Machine-learning estimates, not calculations

estimated HSE gives Ca on Hf's site next to Sr on Hf's site in HfZrO4 [Pc] (an ordered alloy) an E<sub>bind</sub> for (Ca<sub>Hf</sub>–Sr<sub>Hf</sub>) (q = -2) formed from Ca<sub>Hf</sub> (q = -2) + Sr<sub>Hf</sub> (q = 0) (positive = bound) of 0.49 eV.